These calculated values have been blurred a little, so none is exact

Formula, Space group, Case, Functional, Remark, Result
wurtzite AlN, P63mc, Li on Al's site, approximate HSE06, -, ε(+1/0) above the valence band maximum 0.77 eV
monoclinic ZrO2, P21/c, Cl atom occupying an O site next to interstitial F, approximate HSE06, -, ε(+2/0) − E_V 1.81 eV
α-quartz SiO2, -, nearest-neighbor pair of Zr on the Si site and a C atom occupying an O site, approximate HSE06, C_O–Zr_Si(-1) has rearranged away from the named sites; C_O–Zr_Si(-2) has rearranged away from the named sites, (-1/-2) level measured from the valence band maximum 5.48 eV
o-HfO2, Pca21, Si substituting for Hf directly beside the O_i defect, approximate HSE06, -, transition level above valence band (+2/+1) 1.3 eV